Estimates, from a fitted model

For each compound: ML-estimated volume per atom [Å³]; ML-estimated shear modulus [GPa]; ML-estimated formation energy [eV atom⁻¹]; ML-estimated modulus of elasticity [GPa]
AsClHo2O7Sn2 is 15.18, 41.1, -2.52, 110
Mn3Pb is 16.87, 36.1, 0.06, 90
AuCaRh is 19.00, 44.5, -0.55, 120
Na2CoCuF7 is 12.36, 22.1, -2.42, 57
CoMoO6Ti is 11.70, 47.6, -2.25, 120
Gd2Si3 is 19.95, 55, -0.74, 140
GeS2Ta is 18.74, 39.4, -0.94, 100
Al3Ge3NaO13Sr2 is 13.94, 38.1, -2.82, 100